These calculated values have been blurred a little, so none is exact

## wurtzite beryllia, oxygen–beryllium divacancy (V<sub>O</sub>–V<sub>Be</sub>)
approximate hybrid DFT (HSE06) results
transition level ε(+/0) measured from the VBM: 1.37 eV

## SiC in P63mc, Ga migration by the vacancy mechanism, 4H, on Si's site, paired with a vacancy of Si, charge -1, unpaired electrons: 2
approximate DFT (r2SCAN) results
migration energy in the (0 0 1) plane: 4.99 eV